Properties predicted by machine learning for known or invented materials:

We ran ML-r²SCAN0 on monoclinic CaFO3V (P21/m) and found that its high-frequency dielectric constant ε∞ is 3.3. When RbCu2BP2O8(OH)2 (C2/c) is calculated with ML-r2SCAN meta-GGA, the me* is 22 mₑ. When β-AlGaO3/β-Ga2O3 on β-AlIn0.5Ga0.5O3(001) is calculated with an ML model of a dielectric-dependent hybrid + SOC (remark: this method failed a lab check), the valence-band offset (β-AlGaO3 minus β-Ga2O3) is -0.1 eV. We ran ML-r²SCAN+rVV10 on HfO(CO3) (P-1) and found that its compression modulus is 93 GPa. We ran ML-r2SCAN meta-GGA on a neutral N vacancy in NaMo3O2N2 (P21/m) (N-rich) and found that its defect formation enthalpy ΔHf is 2.4 eV. When In0.125Ga0.875As0.1875Sb0.8125/CdMgSe (Cd content 81.25%), coherently strained to (001)-oriented InAs is calculated with ML-HSE06 + SOC (remark: this method failed a lab check), the conduction-band offset (Cd0.8125Mg0.1875Se minus In0.125Ga0.875As0.1875Sb0.8125) is -0.2 eV. When β-(Al0.75In0.25)2O3/β-Ga2O3, coherently strained to (−201)-oriented β-Al0.75Ga1.25O3 is calculated with an ML model of a dielectric-dependent hybrid + SOC (remark: this method failed a lab check), the conduction-band offset (β-Ga2O3 minus β-Al1.5In0.5O3) is -0.9 eV. We ran ML-rev-vdW-DF2 on Ta3Nb4SbSe12 (I41md) and found that its predicted band gap is 0.0 eV. We ran ML-r²SCAN+rVV10 on gold (111)/Nb-terminated niobium diboride (0001) (remark: this method failed a lab check) and found that its reversible work per unit area to separate the interface into two free surfaces is 4.1 J m-2. We ran ML-r²SCAN with HSE06 band edges on nickel arsenide in contact with diamond (100) (remark: this method failed a lab check) and found that its n-type barrier height is 4.4 eV. When a rubidium interstitial in monoclinic BiO2Rb (C2/c) is calculated with an ML model of the study of a defect (r²SCAN, against HSE06's band edges) (remark: further charges may be stable), the E_f(defect) at EF = (EV + EC)/2 for the most favorable chemical potentials is 1.7 eV. When rhodium (111)/B-terminated ditungsten boride (001) is calculated with ML-r²SCAN+rVV10 (remark: this method failed a lab check), the reversible work per unit area to separate the interface into two free surfaces is 5.0 J m-2. We ran ML-r²SCAN+rVV10 with HSE06 band edges on Pm-3m RuAl(100) on Fm-3m BaF2(111) (remark: this method failed a lab check) and found that its n-type barrier height is 2.7 eV. When the a-SiO2/a-HfO2 interface with Be–La oxide interlayer (cation ratio 50:50, total cation dose 3.6×10¹⁴ cm⁻²) is calculated with ML-r2SCAN meta-GGA (remark: a learned potential made the glass; this method failed a lab check; the HfO2 is largely crystalline), the threshold voltage shift is -0.35 V. When NaGaTe2 (I-42d) is calculated with ML-evGW0, the predicted band gap is 3.0 eV. We ran ML-r²SCAN+rVV10 with HSE06 band edges on a film of calcium magnesium nitride (0001) on CaNb2O4 (100) and found that its valence-band offset (CaMg2N2 minus CaNb2O4) is -1.0 eV. We ran ML-r2SCAN meta-GGA on orthorhombic BaGe4O20Rb6Si4 (C222) and found that its r2SCAN high-frequency relative permittivity is 2.5. We ran ML-HSE06 + SOC on GaAsSb (Sb content 62.5%)/AlGaSb (Al content 18.75%), coherently strained to (001)-oriented InP (remark: this method failed a lab check) and found that its conduction-band offset (Al0.1875Ga0.8125Sb minus GaAs0.375Sb0.625) is 0.4 eV. We ran an ML model of an optimally tuned hybrid with spin-orbit coupling on triclinic CCsN4O2 (P-1) and found that its predicted band gap is 4.8 eV. When Sr2Sc2Ga8AgSbIr2 (P4mm) is calculated with ML-r2SCAN meta-GGA, the enthalpy of formation is -0.6 eV/atom. We ran ML-r2SCAN meta-GGA on Ac9Ti4P3N17 (I4/mcm) and found that its plasma energy ħω_p (r2SCAN) is 1.5 eV. We ran ML-r²SCAN with HSE06 band edges on hafnium dihydride in contact with silicon (111) (remark: this method failed a lab check) and found that its n-type barrier height is 0.3 eV. When monoclinic Cs2HfNp2Se6 (C2/m) is calculated with ML-HSE06 hybrid DFT, the predicted band gap is 1.1 eV. When the (110) cubic CoCrSb surface (F-43m) is calculated with ML-r2SCAN meta-GGA, the r²SCAN adsorption energy of N is -0.8 eV. We ran ML-r²SCAN with HSE06 band edges on Cl on O's site in C6H13O3PSe (Cc) (remark: further charges may be stable) and found that its (+1/0) defect level above the top of the valence band is 2.4 eV. We ran ML-r²SCAN and r²SCAN+rVV10 on monoclinic Br8H2TlU (P21) and found that its high-frequency dielectric constant ε∞ is 3.8. When a-Bi60As40 is calculated with ML-r²SCAN with HSE06's shift (remark: a learned potential made the glass; this method failed a lab check), the predicted Tauc gap is 0.7 eV. When a film of KLaO2 (0001) on silicon (110) is calculated with ML-r²SCAN+rVV10 (remark: this method failed a lab check), the work per unit area to separate the interface into two free surfaces is 0.4 J m-2. When Br on Se's site in Ba3P2Se8 (P21/c) is calculated with ML-r²SCAN+rVV10 with HSE06 band edges (remark: further charges may be stable), the (+1/0) defect level above the top of the valence band is 1.1 eV. We ran an ML model of a learned potential on amorphous Si88Ta12 oxide and found that its ρ is 2.8 g cm⁻³. When a neutral zinc vacancy in tetragonal NPd6Zn2 (I4/m) (Zn-rich) is calculated with ML-r2SCAN meta-GGA, the defect formation enthalpy ΔHf is 2.4 eV. When rhombohedral Al3CuO6 (R-3) (temperature: 300) is calculated with ML-r2SCAN meta-GGA, the κL (avg., isotopically pure, 300 K, r2SCAN-BTE) is 19 W/mK.